Machine-learning estimates, not calculations

{"compound": "MoC(101̄1) (tungsten carbide type)–TiN(001) interface", "method": "surrogate r2SCAN+rVV10", "remark": "this method has passed no lab check, and failed one on pairs that react", "W_sep [J/m^2]": 2.37}